Learned estimates of DFT results for possibly hypothetical materials

Al$_2$O$_3$-CaO-B$_2$O$_3$ glass (molar ratio 69.9:23:7.1)
functional: ML-r2SCAN+rVV10
remark: a learned potential made the glass
elastic modulus (E): 125 GPa